# Approximate values from a learned model for materials that may not exist (not calculations)

## triclinic Sr<sub>3</sub>Mg<sub>3</sub>Al<sub>2</sub>In<sub>3</sub>Cu<sub>3</sub>P<sub>10</sub> (P-1, no. 2)
ML-DFT-HSE06 results
estimated band gap: 1.4 eV

## monoclinic Sr<sub>2</sub>GeSe<sub>3</sub> (Cm, no. 8)
ML-DFT-HSE06 results
estimated band gap: 2.0 eV

## PbCeV2O8 (I-4m2)
ML-DFT-HSE06 results
estimated band gap: 1.7 eV

## Ti14Pb2Se6S19 (C2/c)
ML-DFT-HSE06 results
estimated band gap: 0.2 eV

## hexagonal AuGa (P6<sub>3</sub>/mmc, no. 194)
ML-DFT-HSE06 results
estimated band gap: 0.0 eV

## trigonal K<sub>3</sub>Si<sub>3</sub>S<sub>2</sub> (P-3m1, no. 164)
ML-DFT-HSE06 results
estimated band gap: 1.1 eV

## AgTeO2(NO3) (Pbcn)
ML-DFT-HSE06 results
estimated band gap: 3.6 eV

## Ca3Pb2GeS6 (P-3m1)
ML-HSE06+D3 results
estimated band gap: 1.4 eV

## hexagonal W<sub>2</sub>SeS<sub>3</sub> (P6<sub>3</sub>/mmc, no. 194)
ML-DFT-HSE06 results
estimated band gap: 1.5 eV

## trigonal Be<sub>8</sub>I<sub>2</sub>O<sub>15</sub> (P-31m, no. 162)
ML-DFT-HSE06 results
estimated band gap: 3.4 eV

## orthorhombic BeNH<sub>4</sub>Br (Pbca, no. 61)
ML-HSEsol results
estimated band gap: 6.1 eV

## hexagonal Li<sub>4</sub>CaMg<sub>3</sub>Ir<sub>3</sub>O<sub>12</sub> (P-6m2, no. 187)
ML-DFT-HSE06 results
estimated band gap: 0.3 eV

## In17Ga6SbO36 (P1)
ML-DFT-HSE06 results
estimated band gap: 1.4 eV

## HfZnRuIn (F-43m)
ML-DFT-HSE06 results
estimated band gap: 0.0 eV

## monoclinic Ge<sub>4</sub>As<sub>6</sub>P (Cc, no. 9)
ML-DFT-HSE06 results
estimated band gap: 0.2 eV

## rhombohedral (Ag<sub>3</sub>S)SbS<sub>3</sub> (R3, no. 146)
ML-DFT-HSE06 results
estimated band gap: 1.3 eV

## orthorhombic CsYFeO<sub>3</sub> (Cmcm, no. 63)
ML-DFT-HSE06 results
estimated band gap: 2.5 eV

## triclinic Ca<sub>2</sub>ZrTiV<sub>6</sub>Bi<sub>2</sub>O<sub>24</sub> (P-1, no. 2)
ML-DFT-HSE06 results
estimated band gap: 3.8 eV

## cubic Sr<sub>2</sub>PtAmO<sub>6</sub> (Fm-3m, no. 225)
ML-DFT-HSE06 results
estimated band gap: 1.4 eV

## monoclinic RaSr<sub>3</sub>Mn<sub>2</sub>Cu<sub>2</sub>O<sub>9</sub> (P2<sub>1</sub>, no. 4)
an ML model of an optimally tuned hybrid with spin-orbit coupling results
estimated band gap: 2.9 eV

## tetragonal SrLa<sub>2</sub>Y<sub>2</sub>O<sub>7</sub> (P4<sub>2</sub>/mnm, no. 136)
ML-DFT-HSE06 results
estimated band gap: 5.4 eV

## tetragonal ZrTiSnO (P4/nmm, no. 129)
ML-DFT-HSE06 results
estimated band gap: 0.0 eV

## cubic Sn<sub>15</sub>VTe<sub>16</sub> (Im-3m, no. 229)
ML-DFT-HSE06 results
estimated band gap: 0.0 eV

## monoclinic C<sub>8</sub>H<sub>7</sub>N<sub>3</sub>O<sub>3</sub> (Cc, no. 9)
ML-DFT-HSE06 results
estimated band gap: 3.1 eV

## monoclinic BaAg(SeO<sub>3</sub>)<sub>2</sub> (C2/c, no. 15)
ML-DFT-HSE06 results
estimated band gap: 2.0 eV

## CrV5(PO4)6 (P1)
ML-DFT-HSE06 results
estimated band gap: 1.5 eV

## tetragonal UNbMoO<sub>6</sub> (P4<sub>2</sub>nm, no. 102)
ML-DFT-HSE06 results
estimated band gap: 1.3 eV

## monoclinic Li<sub>11</sub>TiP<sub>5</sub> (Cm, no. 8)
ML-DD-r2SCANH with spin-orbit coupling results
estimated band gap: 1.6 eV

## Sr4As2S (Fd-3m)
ML-DFT-HSE06 results
estimated band gap: 1.7 eV

## orthorhombic Cu<sub>3</sub>PdSbSe<sub>5</sub> (P2<sub>1</sub>2<sub>1</sub>2<sub>1</sub>, no. 19)
ML-GW (G0W0 from HSE06) results
estimated band gap: 0.7 eV

## monoclinic LaSr<sub>5</sub>Sb<sub>9</sub>Se<sub>9</sub>S<sub>11</sub> (Cm, no. 8)
ML-DFT-HSE06 results
estimated band gap: 1.5 eV

## triclinic Ca<sub>4</sub>NiHf<sub>3</sub>O<sub>12</sub> (P-1, no. 2)
ML-DFT-HSE06 results
estimated band gap: 2.5 eV